film of Lu₂SiO₅(20-1) on AlTaO₄(010) | ML-r²SCAN+rVV10 | shortest distance across: 1.87 Å
K₂SnCl₄F₂ [C2/m] | ML-r²SCAN+rVV10 shifted to the HSE06 gap | onset of direct absorption at 1 per μm: 5.18 eV
Ra₂MgBi₂ [Ibam] | ML-r²SCAN + SOC | conduction spin splitting: 0.0 meV
TiWPd2 [Fm-3m] | ML-r2SCAN meta-GGA | mean interband ε2 from 800 to 2500 nm: 50.0